Predictions of a model fitted to DFT for known or invented materials.

We ran ML-r2SCAN meta-GGA on ZrFeCoZn (F-43m) and found that its volume is 14 Å³/atom.
We ran ML-r2SCAN meta-GGA on Ta9VZn4Fe6Rh8 (P4/mmm, #123) and found that its Poisson ratio is 0.32.